Approximate values from a learned model for materials that may not exist (not simulated directly).

ML-r2SCAN run on La2Pd3Si5 [Ibam], Pd and Si on each other's sites, charge: 0 finished: formation energy of a close antisite pair = 0.6 eV
ML-r2SCAN run on scandium tantalum carbide (ScTaC2) [R-3m], one tantalum and one scandium atom with their lattice sites swapped, charge: 0 finished: formation energy of a close antisite pair = 0.5 eV
ML-r2SCAN run on Ru2NbGa intermetallic [P4/mmm], one ruthenium and one gallium atom with their lattice sites swapped, charge: 0 finished: formation energy of a close antisite pair = 1.6 eV
ML-r2SCAN run on cobalt tin boride (Co21Sn2B6) [Fm-3m], one cobalt and one tin atom with their lattice sites swapped, charge: 0 finished: formation energy of a close antisite pair = 0.5 eV
ML-r2SCAN run on magnesium molybdenum germanide (Mg2MoGe) [P2_1/m], one molybdenum and one germanium atom with their lattice sites swapped, charge: 0 finished: formation energy of a close antisite pair = 2.3 eV
ML-r2SCAN+U run on zinc scandium oxide (ZnSc2O4) [I4_1/a], one scandium and one zinc atom with their lattice sites swapped, charge: 0 finished: formation energy of a close antisite pair = 0.8 eV
ML-r2SCAN run on Ag2Sb [P4/nmm], Ag and Sb on each other's sites, charge: 0 finished: formation energy of a close antisite pair = 0.8 eV
ML-r2SCAN run on cesium plutonium telluride (CsPu2Te3) [P6_3/mmc], one cesium and one plutonium atom with their lattice sites swapped, charge: 0 finished: formation energy of a close antisite pair = 2.0 eV
ML-r2SCAN+rVV10 run on strontium indium arsenide (Sr3In2As4) [Pnnm], one indium and one strontium atom with their lattice sites swapped, charge: 0 finished: formation energy of a close antisite pair = 2.2 eV
ML-r2SCAN run on Sn7Se2 [P21/c], Sn and Se on each other's sites, charge: 0 finished: formation energy of a close antisite pair = 0.8 eV
ML-r2SCAN+rVV10 run on GaSb [F-43m], Ga and Sb on each other's sites, charge: 0 finished: formation energy of a close antisite pair = 1.4 eV
ML-r2SCAN+rVV10 run on tin selenide (Sn5Se7) [C2/m], one selenium and one tin atom with their lattice sites swapped, charge: 0 finished: formation energy of a close antisite pair = 1.9 eV
ML-r2SCAN run on Si3Ga7 [Im-3m], Ga and Si on each other's sites, charge: 0 finished: formation energy of a close antisite pair = 0.1 eV
ML-r2SCAN run on yttrium selenide (YSe) [Fm-3m], one selenium and one yttrium atom with their lattice sites swapped, charge: 0 finished: formation energy of a close antisite pair = 8.4 eV
ML-r2SCAN run on ordered MgSn0.5Ge0.5N2 [Pmn2_1], one germanium and one tin atom with their lattice sites swapped, charge: 0 finished: formation energy of a close antisite pair = 0.2 eV
ML-r2SCAN run on Cr3Ni10TeMoP12 [P3m1], one molybdenum and one nickel atom with their lattice sites swapped, charge: 0 finished: formation energy of a close antisite pair = 1.9 eV